The following values are all machine-learning estimates of the named functional's results, rather than calculations or measurements. Some random noise has been added.

With the estimated r2SCAN functional, the interfacial work of separation for Cu(001)/Sb2O3(100) (valentinite structure) with N impurities at 2.3e14 cm⁻² between film and substrate (remark: not checked against measurements) works out to 0.3 J/m2.
Using estimated HSE06, we find that the defect-pair binding energy for O at an interstitial site adjacent to La on the Ti sublattice in anatase TiO2 (remark: all defects neutral) is about 0.2 eV.
Entry for the Hf interstitial in the interfacial region of Ru2Si/SiGe(110) (remark: an idealized interface): estimated r2SCAN interfacial segregation energy = -2.31 eV.
The neutral-pair binding energy obtained with estimated HSE06 for GeO2 (P3121) with C substituting for O sitting right next to the Ta_Ge substitutional defect is 2.1 eV.
Method: estimated r2SCAN+rVV10; property: relaxed film-substrate work of separation; structure: a film of CuAu(101) on Zr-ended ZrB2(0001) (aluminium diboride structure) with C at a coverage of 1/2 ML at the interface (remark: this method has passed no lab check, and failed one on pairs that react); value: 2.52 J/m2.
The estimated r2SCAN number for the segregation energy per dopant atom of the Zn-on-Si substitution at the junction of amorphous Al0.5Ca0.5O0.91N0.23 and Si3Ge(001) (remark: an idealized interface; a learned potential made the glass) is -0.5 eV.
As for the Be_Si substitutional defect placed at the Pb-on-Si(001) interface (remark: an idealized interface), the best-site segregation energy (interface minus semiconductor interior) with estimated r2SCAN comes out at about -1.2 eV.
This section concerns a layer of Bi(0001) on a substrate of Sc-ended aluminium diboride-type ScB2(0001) with 9.9e14 S atoms per square centimetre sandwiched between them (remark: this method has passed no lab check, and failed one on pairs that react), whose relaxed separation energy per unit area in estimated r2SCAN+rVV10 is about 0.5 J/m².
The estimated HSE06 pairwise binding energy for Se substituting for F immediately neighbouring an extra Mo atom between lattice sites in CaF2 (Fm-3m) (remark: all defects neutral) is 6.19 eV.
For the binding energy (drop in energy from two distant neutral defects to one neutral pair) of the first-neighbour pair formed by Na substituting for Ti and interstitial O in TiO2 (P42/mnm), estimated HSE06 yields 0.7 eV.
The estimated r2SCAN data give the best-site segregation energy for the Ta interstitial in the interfacial region of Sc5Pb3/Ge(001) (remark: an idealized interface) as -2.77 eV.
Applied to a defect pair in silicon with interstitial W next to a substitutional S atom (remark: all defects neutral), estimated HSE06 gives the pair binding energy as 0.9 eV.
Using estimated HSE06, we find that the total binding energy (fully separated minus clustered, neutral charge states throughout) for a monovacancy with one Be and one N substituted in its first shell in Ge is about 2.3 eV.
The binding energy (drop in energy from two distant neutral defects to one neutral pair) that estimated HSE06 assigns to wurtzite GaN with a single In atom replacing Ga sitting right next to a single F atom replacing N is about 1.0 eV.
The energy of segregation (dopant at the optimal interface site minus dopant in the semiconductor) that estimated r2SCAN assigns to Zn on Si(001) with As on the Si sublattice at the interface (remark: an idealized interface) is about -1.3 eV.
The entry for the nearest-neighbour configuration of an extra Pd atom between lattice sites and substitutional Au on the Si site in SiGe, ordered as zinc blende (the real alloy is random) records the estimated HSE06 binding energy (drop in energy from two distant neutral defects to one neutral pair) as about 1.21 eV.
